Machine-learning estimates, not calculations

With estimated HSE06, we obtain for the nearest-neighbour pair of a single W atom replacing Zr and C occupying one O site in monoclinic ZrO2 (remark: shallow levels aren't counted) a transition level above valence band (0/-1) of 4 eV.